ML estimates

Ba6Al2O8(O2) (I4/m), (001) surface by ML-r2SCAN → IP 3.14 eV
Ta5B6 on Si(001) by ML-r2SCAN → specific interface energy γ_i 1.75 J/m2
Si₀.₇Sr₀.₃O₁.₇ glass by ML-r2SCAN (remark: a learned potential made the glass) → low-frequency dielectric constant 6.93
NiCu₃Ga₃In₃SeO₁₆ (P-1) by ML-r²SCAN+U and HSE06 → optical permittivity ε_opt 4.40
Li3NbSe4 (Pna21), (100) surface by an ML model of the study of adsorption in HSE06+D4 (starting from r²SCAN's structures) → E_ads(H) from HSE06+D4 0.79 eV
C₁₇H₁₇NO₂S (P2₁) by ML-r²SCAN+rVV10 → effective mass (holes) 10.2 m₀
MgLi₂GeTe₄ (Pmn2₁) by ML-HSE06 → predicted E_g 1.75 eV
Ca₃B₂N₄ (Pnnm), Li_Ca by ML-DD-RSH-CAM (remark: further charges may be stable) → transition level ε(-/0) measured from the VBM 0.93 eV
Y-Ru-Cu compound Y₃Ru₇Cu₂ (R-3m) by ML-r2SCAN → bulk modulus B_0 179 GPa
rubidium strontium chloride (Rb₂SrCl₄) (Pbam) by ML-r²SCAN+rVV10 → electron effective mass m* 0.46 m₀
titanium gallium nitride (Ti₃Ga₃N₅) (P6₃/mmc), (10-13) slab by ML-r2SCAN → surface energy per unit area 1.29 J/m2
Os(10-10)/single-layer WSSe (S side down) junction by ML-r²SCAN+rVV10 → unrelaxed work of adhesion 1.57 J/m2